Properties predicted by machine learning for known or invented materials:

compound & symmetry & method & longitudinal sound velocity v$_L$ [km s⁻¹] \\
\hline
SnSc$_2$CaC & P4/mmm & ML-r2SCAN & 6.5 \\
GaCuTeSe & Pmm2 & ML-r²SCAN+rVV10 & 4.2 \\
ZnAg$_2$GeTeS$_3$ & Cm & ML-r2SCAN & 4.0 \\
RhCo$_4$Al$_6$Ba & R$\bar{3}$m & ML-r2SCAN & 5.6 \\